ML-r2SCAN+rVV10 gives AuC6O4N6H4 in P2_1/c a K_0 of 18.2 GPa.

ML-HSE06, on the structure from r2SCAN predicts that In3VO7 in R3m has a high-frequency dielectric constant of 3.67.

ML-r2SCAN predicts that MnSi3P2S2 in Pm has a K_0 of 55 GPa.

ML-r2SCAN predicts that TbZn3Ge6Au8O4 in P-4m2 has a plasma frequency of 3.53 eV.

ML-r2SCAN with HSE06 band edges gives a N atom occupying an As lattice site in BeAs2 in C2/c (in the growth limit that most favours this defect) (remark: further charges may be stable) a ΔH_f (E_F = E_VBM + E_g/2) of 2.86 eV.

ML-RPBE gives the (100) facet of SrScC in C2/m an energy of sulfur adsorption with the revised Perdew–Burke–Ernzerhof (RPBE) functional of -2.93 eV.

ML-r2SCAN predicts that a neutral O vacancy in SrLa2CoO6 in Cmc21 (O-rich) has a defect formation enthalpy ΔH_f of 2.03 eV.

ML-HSE06 with spin–orbit coupling gives InAs1−xPx (x = 0.9375)/MgS on Ge(110) (remark: this method failed a lab check) a VBO (InAs0.0625P0.9375 − MgS) of 2.38 eV.

ML-r2SCAN gives a neutral Ca monovacancy in Cs3Ca2F7 in P4/mmm (Ca-rich limit) a defect formation enthalpy ΔH_f of 14.10 eV.

an ML model of a dielectric-dependent hybrid with spin–orbit coupling gives β-In0.25Ga1.75O3/β-Al0.75Ga1.25O3 on β-Al0.75In0.25GaO3(010) (remark: this method failed a lab check) a CBO (β-Al0.75Ga1.25O3 − β-In0.25Ga1.75O3) of 1.02 eV.

ML-r2SCAN gives an amorphous SiO2/HfO2 stack with an oxide layer whose cations are 75% thulium and 25% dysprosium (remark: a learned potential made the glass; this method failed a lab check; the HfO2 is largely crystalline) a Vth change of -0.282 V.

ML-r2SCAN+rVV10 with HSE06 band edges gives a monoclinic Ni3Sn4(100)/orthorhombic InVO4(011) stack (remark: this method failed a lab check) a Schottky barrier Φ_n of 1.19 eV.

ML-r2SCAN+rVV10 predicts that Sn(100) in contact with Ti-terminated Ti2SnC(0001) (remark: this method failed a lab check) has a work of interfacial separation per unit area of 3.38 J m-2.

ML-r2SCAN gives MgCdO2 in Cm a valence-band hole effective mass of 2.01 m₀.

ML-r2SCAN+rVV10 with HSE06 band edges gives a Zr atom occupying a Hg lattice site in HgSe in P3_221 (remark: further charges may be stable) a transition level ε(−1/0) measured from the VBM of 1.58 eV.

an ML model of the study of adsorption in HSE06+D4 (starting from r2SCAN+rVV10's structures) predicts that the (101) facet of InZr2SiN5 in P4/ncc has a ΔE_ads(CO) at the HSE06-D4 level of -1.54 eV.